Machine-learning estimates, not calculations

We ran ML-estimated r²SCAN+rVV10 on Cmcm SrSn(001) on P-3m1 TiSe2(0001) and found that its work of separation is 0.95 J/m2.

When a film of hexagonal SrAg5(0001) on hexagonal WC(10-10) is calculated with ML-estimated r²SCAN+rVV10, the work of separation is 2.61 J/m2.

We ran ML-estimated r²SCAN+rVV10 on a film of cubic TiTc(100) on tetragonal Hf3Ge2(110) and found that its work of separation is 5.22 J/m2.

When Pnnm PtGe2(010) on Fm-3m NdTe(100) is calculated with ML-estimated r²SCAN+rVV10, the work of separation is 1.38 J/m2.

We ran ML-estimated r²SCAN+rVV10 on a film of hexagonal Re(0001) on orthorhombic ThS2(001) (remark: this method failed a lab check: work of separation) and found that its work of separation is 2.39 J/m2.

We ran ML-estimated r²SCAN+rVV10 on a film of hexagonal Ti5Si3(0001) on rhombohedral La2GeI2(0001) (remark: this method failed a lab check: work of separation) and found that its work of separation is 1.02 J/m2.

We ran ML-estimated r²SCAN+rVV10 on Au(111)/B-terminated MoB2(0001) (rhombohedral MoB2 structure) (remark: this method has passed no lab check, and failed one on pairs that react) and found that its work of separation is 2.44 J/m2.

We ran ML-estimated r²SCAN+rVV10 on a film of trigonal Ho2O2Se(0001) on tetragonal CaZnF4(112) and found that its work of separation is 1.37 J/m2.

We ran ML-estimated r²SCAN+rVV10 on a film of hexagonal La(0001) on cubic ZnS(110) (remark: this method failed a lab check: work of separation) and found that its work of separation is 1.7 J/m2.

When a film of cubic Nb3Te(100) on cubic LaNi2(100) is calculated with ML-estimated r²SCAN+rVV10, the work of separation is 3.55 J/m2.

When a film of rhombohedral Ni3Se2(10-11) on W(110) [Im-3m] is calculated with ML-estimated r²SCAN+rVV10, the work of separation is 2.78 J/m2.

We ran ML-estimated r²SCAN+rVV10 on a film of hexagonal Hf5Si3(10-10) on orthorhombic LaFeO3(100) (remark: this method failed a lab check: work of separation) and found that its work of separation is 3.12 J/m2.

We ran ML-estimated r²SCAN+rVV10 on a film of orthorhombic NiSb2(101) on trigonal SrMg2Sb2(10-11) (remark: this method failed a lab check: work of separation) and found that its work of separation is 0.67 J/m2.

When Ce(111)/LiCl(110) (rock salt structure) is calculated with ML-estimated r²SCAN+rVV10 (remark: this method failed a lab check: a work of adhesion's change between two substrates), the work of separation is 0.71 J/m2.

We ran ML-estimated r²SCAN+rVV10 on a film of hexagonal WB2(0001) on cubic HfB12(100) and found that its work of separation is 5.82 J/m2.

When a film of cubic CuAu3(110) on rhombohedral Ba3V2O8(01-12) is calculated with ML-estimated r²SCAN+rVV10 (remark: this method failed a lab check: work of separation), the work of separation is 0.95 J/m2.

We ran ML-estimated r²SCAN+rVV10 on R-3m PtCoO2(01-12) on C2 Ni5Ge3(100) and found that its work of separation is 2.41 J/m2.

When a film of cubic RbAu(110) on cubic CsPbCl3(100) is calculated with ML-estimated r²SCAN+rVV10, the work of separation is 0.59 J/m2.

We ran ML-estimated r²SCAN+rVV10 on a film of monoclinic Ca3V2O8(100) on orthorhombic InGaN2(110) [wurtzite (10-10)] and found that its work of separation is 1.84 J/m2.

We ran ML-estimated r²SCAN+rVV10 on a film of cubic Ta(100) on tetragonal La2BiO2(103) and found that its work of separation is 2.25 J/m2.

We ran ML-estimated r²SCAN+rVV10 on a film of cubic ZrB12(111) on rhombohedral Pt2Te3(0001) and found that its work of separation is 1.02 J/m2.

We ran ML-estimated r²SCAN+rVV10 on I4/mmm TiH2(101) on P-31m SrSb2O6(11-20) (remark: this method failed a lab check: work of separation) and found that its work of separation is 2.61 J/m2.

When P4/nmm BaHCl(101) on I-42d MgGeAs2(001) is calculated with ML-estimated r²SCAN+rVV10, the work of separation is 0.7 J/m2.

When a film of hexagonal ScB2(10-11) on orthorhombic RuSb2(010) is calculated with ML-estimated r²SCAN+rVV10 (remark: this method failed a lab check: work of separation), the work of separation is 2.01 J/m2.